Estimated by a model fitted to DFT

ML-estimated HSE06 run on cubic BAs, Sn occupying one B site and interstitial Co side by side finished: binding energy of the complex formed via Sn_B(+1) + Co_i(+1) → Sn_B–Co_i(+2) = -0.54 eV
ML-predicted HSE06 run on InGaZnO4 (P2/m), Sr on In's site next to a vacancy of In, an ordered alloy finished: fixed-charge binding energy for Sr_In(+1) + v_In(0) → Sr_In–v_In(+1) = 1.74 eV
ML-estimated HSE06 run on Hf0.5Zr0.5O2 in hafnia's polar orthorhombic form, with Hf and Zr in alternate (001) planes, Na on the Hf sublattice immediately neighbouring the Ba_Zr substitutional defect (remark: shallow levels aren't counted) finished: transition level for -1/-3 relative to the VBM = 1.8 eV
estimated HSE06 run on β-Ga2O3 (C2/m), Sn_Ga-Cu_i pair (remark: shallow levels aren't counted) finished: location of ε(+2/0) above the valence band edge = 3.58 eV
ML-predicted HSE06 run on cubic GaAs, Zr on Ga's site next to interstitial Mn finished: binding energy evaluated at the conduction band's bottom = 0.31 eV
ML-estimated HSE06 run on wurtzite GaN (P63mc), Y_Ga substitutional defect directly beside substitutional Be on the Ga site finished: pair binding energy at total charge -1 = 0.2 eV
ML-HSE06 run on zinc-blende GaP (F-43m), N_i defect paired with Cd occupying one Ga site at nearest-neighbour distance (remark: shallow levels aren't counted) finished: thermodynamic -1/-2 level above the valence band = 1.63 eV
ML-estimated HSE06 run on hexagonal BN, Ca on B's site next to Se on N's site finished: binding energy evaluated at the valence band's top = 0.76 eV